Estimates for ideal, clean interfaces

| Compound | Theory | Remark | Interface separation energy [J/m2] |
|---|---|---|---|
| tetragonal Mo2B(101)/MoSi2-type OsAl2(001) | surrogate r2SCAN+rVV10 | this method failed a lab check: work of separation | 4.01 |
| cubic Ir(111)/cubic V3Si(100) | surrogate r2SCAN+rVV10 | - | 5.84 |
| Fm-3m Au(111) on R-3c Ti2O3(0001) | surrogate r2SCAN+rVV10 | - | 2.26 |
| TaN(11-20) [P-62m]/orthorhombic LaOS(201) | surrogate r2SCAN+rVV10 | this method failed a lab check: work of separation | 1.23 |
| Pm-3m Ti3AlN(100) on Pm-3n V3Si(100) | surrogate r2SCAN+rVV10 | - | 3.43 |
| P-62m TaN(10-10) on R-3m Sr2NBr(0001) | surrogate r2SCAN+rVV10 | this method failed a lab check: work of separation | 0.64 |
| orthorhombic TiSi(001)/orthorhombic BaNb2O6(001) | surrogate r2SCAN+rVV10 | this method failed a lab check: work of separation | 1.77 |
| spinel Co3O4(110)/tetragonal InGaP2(100) [zincblende (110)] | surrogate r2SCAN+rVV10 | - | 1.68 |
| Pnma YF3(111) on P42/mnm GeO2(100) | surrogate r2SCAN+rVV10 | - | 0.62 |
| P-3m1 NiTe2(0001) on Fm-3m BaO(100) | surrogate r2SCAN+rVV10 | this method failed a lab check: work of separation | 0.41 |
| D8m V5Si3(100)/cubic AuZn(100) | surrogate r2SCAN+rVV10 | - | 3.51 |
| cubic PtSn2(110)/wurtz-stannite AgCd2GaS4(100) | surrogate r2SCAN+rVV10 | this method failed a lab check: work of separation | 0.63 |
| cubic Nb3Pt(100)/tetragonal Cr5B3(001) | surrogate r2SCAN+rVV10 | - | 5.85 |
| orthorhombic InI(010)/cubic CdTe(110) | surrogate r2SCAN+rVV10 | - | 0.25 |
| cubic YP(100)/orthorhombic RuB2(110) | surrogate r2SCAN+rVV10 | - | 1.89 |
| P-43m Cu3TaS4(110) on P4/nmm BiOF(001) | surrogate r2SCAN+rVV10 | - | 0.46 |
| Aem2 Ta3S2(010) on Fm-3m Pd(110) | surrogate r2SCAN+rVV10 | - | 1.8 |
| hexagonal V2AlC(0001)/cubic YB6(111) | surrogate r2SCAN+rVV10 | - | 4.38 |
| Pm-3m TmMg(100) on P4/nmm LaCuOS(102) | surrogate r2SCAN+rVV10 | this method failed a lab check: work of separation | 2.02 |
| Pnnm NiSb2(110) on Pm-3m TiIr3(110) | surrogate r2SCAN+rVV10 | - | 3.86 |
| tetragonal TiAl3(001)/cubic MgAg(100) | surrogate r2SCAN+rVV10 | - | 2.31 |
| cubic NbRuSb(100)/tetragonal AlInAs2(001) [zincblende (100)] | surrogate r2SCAN+rVV10 | - | 2.11 |
| monoclinic In2Ge2O7(010)/hexagonal Li3As(10-10) | surrogate r2SCAN+rVV10 | - | 1.71 |
| B2 TbMg(100)/hexagonal TaSi2(10-11) | surrogate r2SCAN+rVV10 | - | 3.2 |
| tetragonal Hf3Si2(100)/cubic ThN(100) | surrogate r2SCAN+rVV10 | - | 2.97 |
| P-3m1 Ag2F(10-10) on Pm-3m Ti3AlN(110) | surrogate r2SCAN+rVV10 | - | 3.96 |
| F-43m GaSb(100) on P42/ncm AuBr(001) | surrogate r2SCAN+rVV10 | - | 0.36 |
| Cmcm TaB(010) on P42/ncm AuBr(001) | surrogate r2SCAN+rVV10 | this method failed a lab check: work of separation | 2 |
| orthorhombic CaCl2(110)/monoclinic ZrO2(111) | surrogate r2SCAN+rVV10 | - | 0.55 |
| GaSe(0001) [P63/mmc]/cubic KBr(100) | surrogate r2SCAN+rVV10 | - | 0.2 |
| rock-salt HgPo(100)/orthorhombic IrSi(011) | surrogate r2SCAN+rVV10 | - | 1.46 |
| B20 PdGa(100)/tetragonal MoO2(001) | surrogate r2SCAN+rVV10 | - | 1.74 |